Estimated by a model fitted to DFT

ML-estimated HSE06 predicts that Ga on O's site next to interstitial Li in sapphire (Al2O3) (remark: shallow levels aren't counted) has a transition level above valence band (+6/+4) of 1.3 eV. estimated r2SCAN predicts that interstitial Ta carrying total charge 0 in SiC (3C) has a long-range migration barrier of 1.64 eV. ML-estimated HSE06 gives Mg on Hf's site next to interstitial K in monoclinic HfO2 a binding energy at E_F = the host's own trapped hole's level of 0.19 eV. surrogate HSE06 predicts that a complex of Li on the Ga sublattice and the Zr-on-Ga substitution at nearest-neighbour separation in alpha-GaN has a neutral-state association energy of 3.34 eV.